About these data: all values are estimated by a machine-learned model of the named method and are neither calculated nor measured. Some random noise has been added.

For In(101) bonded to N-ended ε-Fe2N-type Ta2N(-12-11) with 7.8 S atoms per square nanometre in between (remark: not checked against measurements), ML-r2SCAN gives the relaxed work of separation (cost per unit area of detaching the film, with the impurity on the more favourable face) as 0.1 J/m2.
For the work of separation after relaxation of the Au(001)-on-Ga2O3(010) (β-gallia structure) interface carrying Cl at 2/3 monolayer coverage (remark: this method failed a lab check: a work of adhesion's change between two substrates), ML-r2SCAN+rVV10 yields 0.5 J/m².
If you need the relaxed separation work for the Ir(111)/rutile-type TiO2(101) interface after the addition of Zr at 1/2 monolayer coverage (remark: not checked against measurements), ML-r2SCAN gives 2.7 J/m².
Checked the ML-r2SCAN relaxed interfacial work of separation for the Pt(001)-on-delafossite-type PtCoO2(11-20) interface carrying 5.8 H atoms per square nanometre (remark: not checked against measurements) and got 1.6 J/m².
ML-r2SCAN | Au(001) bonded to rutile-type GeO2(100) with H at 2.6 atoms per nm² in between (remark: not checked against measurements) | relaxed interfacial work of separation | 0.0 J/m²
According to ML-r2SCAN+rVV10, the interfacial work of separation for a layer of Mo(110) on a substrate of baddeleyite-type HfO2(111) with N at a dose of 4.1e14 cm^-2 sandwiched between them (remark: this method failed a lab check: a work of adhesion's change between two substrates) equals 1.6 J/m².
We report the ML-r2SCAN+rVV10 interfacial work of separation (both surfaces relaxed, impurity retained by the one that binds it more strongly) for Cu(001) bonded to TiO2-ended BaTiO3(001) (cubic perovskite structure) with B impurities at 1.3e15 cm⁻² in between (remark: this method failed a lab check: a work of adhesion's change between two substrates) as 1.5 J/m2.
This section concerns an overlayer of Pd(001) on rutile-type SnO2(110) with 1/4 ML of B at the buried interface (remark: not checked against measurements), whose impurity-modified work of separation in ML-r2SCAN is about 1.28 J/m².
For reference, the ML-r2SCAN relaxed work of separation (impurity left on the energetically preferred surface) for CoAl(110) bonded to rock salt-type TiC(001) with C at an areal density of 12.5 nm^-2 in between (remark: not checked against measurements) is about 2.5 J/m².
The ML-r2SCAN data give the interfacial work of separation (both surfaces relaxed, impurity retained by the one that binds it more strongly) for the Ti(0001)/HfC(001) (rock salt structure) interface with 3.7e14 atoms/cm² of B (remark: not checked against measurements) as 3.13 J/m².
Evaluating the work of separation after relaxation for Fe2P-type Pd2Si(11-21) coated with Sb(0001), with B at an areal density of 2.8 nm^-2 at the boundary (remark: not checked against measurements) with ML-r2SCAN gives 0.6 J/m².
